Estimates from a network trained on simulations (not first-principles results):

crystal; symmetry; case; theory; remark; depth of the defect's deepest level from the nearer band edge [eV]
monoclinic S3Sm; No. 11; Zn interstitial; ML-r²SCAN+rVV10, against HSE06's band edges; 4f levels left out; 0.86